Estimates for ideal, clean interfaces

surrogate r2SCAN+rVV10 gives a film of cubic HoTe(100) on hexagonal Ti(10-10) a W_sep of 2.17 J m⁻².
surrogate r2SCAN+rVV10 gives a film of tetragonal TaNi2(110) on trigonal PtSe2(0001) a W_sep of 1.77 J m⁻².
surrogate r2SCAN+rVV10 predicts that P-3m1 Sc2C(0001) on P6/mmm YB2(10-11) has a W_sep of 2.44 J m⁻².
surrogate r2SCAN+rVV10 gives Pm-3m TiIr3(111) on P-3m1 Hf2N2S(0001) (remark: this method failed a lab check: work of separation) a W_sep of 2.67 J m⁻².
surrogate r2SCAN+rVV10 gives a film of monoclinic ScAl3N4(010) [wurtzite (11-20)] on hexagonal MoSe2(0001) a W_sep of 0.43 J m⁻².
surrogate r2SCAN+rVV10 gives a film of tetragonal NbRu(111) on cubic ScPtSb(110) (remark: this method failed a lab check: work of separation) a W_sep of 3.21 J m⁻².
surrogate r2SCAN+rVV10 gives a Ni(111)/Ti5Si3(10−10) stack (remark: this method has passed no lab check, and failed one on pairs that react) a W_sep of 4.64 J m⁻².
surrogate r2SCAN+rVV10 gives a film of trigonal Ta2C(01-11) on hexagonal HfB2(11-20) a W_sep of 4.39 J m⁻².
surrogate r2SCAN+rVV10 predicts that a film of tetragonal Pt2Si(112) on cubic Rh(111) has a W_sep of 3.76 J m⁻².
surrogate r2SCAN+rVV10 predicts that a film of cubic CuAu3(110) on tetragonal IrO2(100) has a W_sep of 1.94 J m⁻².
surrogate r2SCAN+rVV10 predicts that a film of cubic HfB12(110) on cubic InTe(100) has a W_sep of 1.59 J m⁻².
surrogate r2SCAN+rVV10 predicts that Pm-3m LaSn3(100) on Cmcm Hf3AlN(010) has a W_sep of 3.36 J m⁻².